## ZnAl2O4 in Fd-3m, Co on Al's site
ML-DD-RSH-CAM results
remark: further charges may be stable
ε(+1/0) − E_v: 1.7 eV

## Sr2Zn2O2SeS in No. 12
ML-DFT (r2SCAN) results
remark: without LO-TO splitting
highest phonon wavenumber at q = 0 (without LO–TO splitting): 616 cm⁻¹

## ScTi3Ge4 in Pm
ML-DFT (r2SCAN) results
intraband plasma frequency: 2.5 eV

## Sr8Rh5 in No. 221, (1 1 1) surface
ML-DFT (r2SCAN) results
workfunction: 2.4 eV

## C19H30I2N5Rh in No. 1
ML-hybrid DFT (HSE06) results
estimated band gap: 3.7 eV

## In0.1875Ga0.8125As–In0.125Al0.625Ga0.25As0.5Sb0.5 heterointerface (substrate: GaAs(001))
ML-HSE06 with spin–orbit coupling results
remark: this method failed a lab check
hole barrier from In0.1875Ga0.8125As into In0.125Al0.625Ga0.25As0.5Sb0.5: -0.3 eV

## ML MoSe2 in contact with NiAl(110)
ML-r2SCAN+rVV10 with HSE06 band edges results
remark: this method failed a lab check
n-type Schottky barrier: 0.7 eV

## Pb3FeO4 in No. 65, (0 2 1) surface
ML-DFT (r2SCAN) results
ionization potential: 3.8 eV